Q: What does ML-r²SCAN+U+rVV10 give for Fr2CuMnBr6 (space group P4/nmm)?
A: The predicted band gap is 0.00 eV.

Task: estimate the ML-DFT-r2SCAN result for the (012) surface of YB15O24 (space group Pm).
Answer: surface energy 0.65 J/m2

Task: estimate the ML model of a dielectric-dependent hybrid + SOC result for the LaGa0.25Sc0.75O3–BaTi0.25Ge0.75O3 heterointerface on a (001) PbSnO3 substrate (remark: this method failed a lab check).
Answer: electron barrier from the first layer into the second -3.26 eV

Task: estimate the ML-DFT-HSE06 result for a SrMnSeO6(0001) slab (space group P312, trigonal) (from the bulk band edges).
Answer: ionization energy 4.77 eV

Task: estimate the ML-r²SCAN+rVV10 result for Ba20H36Cl2CuN12O8 (space group P-1, triclinic).
Answer: mean electron effective mass 6.3 m_e

Q: What does ML-r²SCAN+rVV10 give for amorphous tungsten-tellurium-selenium (16 at.% W, 35 at.% Te and 49 at.% Se) (remark: a learned potential made the glass)?
A: The density is 5.61 g/cm³.

Q: What does ML-DFT-r2SCAN give for the (11-20) surface of BiSbTe3 (space group R3m)?
A: The adsorption energy of H by r2SCAN is 0.60 eV.

Task: estimate the ML-DFT-r2SCAN result for Pr2Nd6Sn2B3 (space group C2/m, monoclinic).
Answer: bulk modulus 51.6 GPa